Machine-learning estimates for real and hypothetical materials.

Compound  Space group  Functional  Drude plasma frequency [eV]
tetragonal Mg3RhCu2  P4/mmm, #123  ML-r2SCAN  6.19
orthorhombic Ba3Sr3Zn3AgSn9  Cmm2, #35  ML-r2SCAN  2.63
hexagonal Mo2GeB  P6_3/mmc, #194  ML-r2SCAN  5.03
Y2Sc2V10Zn4FeSi  P-6m2  ML-r2SCAN  1.85
monoclinic Pd8Au2Al  C2/m, #12  ML-r2SCAN  4.13
tetragonal Ra2AlSn3Se9  I-42m, #121  ML-r²SCAN+rVV10  1.58
hexagonal GdCo3  P6_3/mmc, #194  ML-r2SCAN  2.77
triclinic BiCu4O4  P-1, #2  ML-r²SCAN+rVV10  1.41
hexagonal Ca5Zr5Ga9Au9  P6_3mc, #186  ML-r2SCAN  1.80
tetragonal La6MgZn  I4/mmm, #139  ML-r2SCAN  2.60
rhombohedral GaTi4Te8  R-3m, #166  ML-r²SCAN+rVV10  1.80
monoclinic Y6Tl2S  P2_1/c, #14  ML-r2SCAN  1.27
orthorhombic CaCoPt  Imma, #74  ML-r2SCAN  3.71
ZrFeB2  Pmc21  ML-r2SCAN  1.84
Cu3Pd12Ge  P4/mmm  ML-r2SCAN  4.51
Li8O  I4/mmm  ML-r2SCAN  4.97
trigonal Ca3InTi2O9  P-3m1, #164  ML-r2SCAN  1.31
cubic ScMoIr2  Fm-3m, #225  ML-r2SCAN  5.18
Sr2Ca5TbSn2Pd  P-6m2  ML-r2SCAN  1.59
tetragonal Ag2InAl2  P4/mbm, #127  ML-r2SCAN  6.45
orthorhombic La4NiCu3  Pmm2, #25  ML-r2SCAN  3.54
cubic Ba2Y2Ga4Co3RhN4  Fm-3m, #225  ML-r2SCAN  1.99
cubic LiPtTe  F-43m, #216  ML-r²SCAN+rVV10  5.87
monoclinic Ti5N2  C2/c, #15  ML-r2SCAN  2.08
orthorhombic Ca2YPdPt2Cu3  Amm2, #38  ML-r2SCAN  3.88
rhombohedral La2Y2In3Te9  R-3m, #166  ML-r2SCAN  1.57
monoclinic Sr8ZnGe2  C2/m, #12  ML-r2SCAN  1.40
monoclinic FePtZn  C2/c, #15  ML-r2SCAN  5.40
Mg2PdCuGa4  Amm2  ML-r2SCAN  5.99
CaNiSb  P-6m2  ML-r2SCAN  4.46
Y7Ga3Co3Ru2  C2/m  ML-r2SCAN  1.84
rhombohedral La3SeS3  R-3, #148  ML-r²SCAN+rVV10  1.90